# Values estimated by a neural network (not calculations)

1. bilayer VBr2: ML-r2SCAN+rVV10 (remark: this method failed a lab check) W_sep 0.205 J m-2
2. bilayer NiC2N2Se2: ML-r2SCAN+rVV10 (remark: this method failed a lab check) W_sep 0.231 J m-2
3. bilayer Ca2N: ML-r2SCAN+rVV10 (remark: this method failed a lab check) W_sep 0.504 J m-2
4. bilayer AlSe3: ML-r2SCAN+rVV10 (remark: this method failed a lab check) W_sep 0.284 J m-2
5. bilayer NiTcTe4: ML-r2SCAN+rVV10 (remark: this method failed a lab check) W_sep 0.454 J m-2
6. bilayer CuS2Br: ML-r2SCAN+rVV10 (remark: this method failed a lab check) W_sep 0.271 J m-2
7. bilayer CsSr5Cl11: ML-r2SCAN+rVV10 (remark: this method failed a lab check) W_sep 0.267 J m-2
8. bilayer IrMnSe4: ML-r2SCAN+rVV10 (remark: this method failed a lab check) W_sep 0.408 J m-2
9. bilayer Ge(OH)2: ML-r2SCAN+rVV10 (remark: this method failed a lab check) W_sep 0.476 J m-2
10. bilayer CdBr2: ML-r2SCAN+rVV10 (remark: this method failed a lab check) W_sep 0.185 J m-2
11. bilayer VPS3: ML-r2SCAN+rVV10 (remark: this method failed a lab check) W_sep 0.264 J m-2
12. bilayer CrSiTe3: ML-r2SCAN+rVV10 (remark: this method failed a lab check) W_sep 0.274 J m-2